The reference value for the ML-estimated band gap of K10S17Si4Zn4 is 3.8 electron volts.